| Formula | Space group | System | Functional | Surface energy [J/m2] |
|---|---|---|---|---|
| Sc21Ti4Cu8Ni15Pt28 | P4mm | (100) surface | ML-r²SCAN | 1.92 |